# Approximate values from a learned model

Ca4MgZnTe2O12 (#148) / ML-r2SCAN shifted to the HSE06 gap / index of refraction for c-polarized light (589 nm): 1.89
SrSn3S4 (Pm) / ML-r2SCAN shifted to the HSE06 gap / index of refraction for c-polarized light (589 nm): 3.80